Estimated by a model fitted to DFT

ML-r2SCAN+rVV10 predicts that hexagonal CdSe (11-20) covered by monoclinic Zn3Mo2O9 (001) has a W_sep of 0.72 J/m^2.

ML-r2SCAN+rVV10 gives rhombohedral Bi (01-12) covered by hexagonal Co (10-11) a W_sep of 2.35 J/m^2.

ML-r2SCAN+rVV10 predicts that Fm-3m NbN(100) on P6/mmm YB2(10-11) has a W_sep of 2.34 J/m^2.

ML-r2SCAN+rVV10 gives hexagonal ZnO (10-10) covered by tetragonal Ba2OTe (001) a W_sep of 1.23 J/m^2.

ML-r2SCAN+rVV10 predicts that orthorhombic Ag3Sn (001) covered by CsCl-type NdHg (100) has a W_sep of 2.05 J/m^2.

ML-r2SCAN+rVV10 gives rhombohedral NaScO2 (0001) covered by hexagonal Pd2Si (0001) (remark: this method failed a lab check: work of separation) a W_sep of 0.68 J/m^2.

ML-r2SCAN+rVV10 gives hexagonal CdS (0001)A covered by orthorhombic Sr2PdO3 (001) a W_sep of 0.85 J/m^2.

ML-r2SCAN+rVV10 predicts that Fm-3m Rb2PtCl6(110) on Cmc21 Ag2GeS3(100) has a W_sep of 0.2 J/m^2.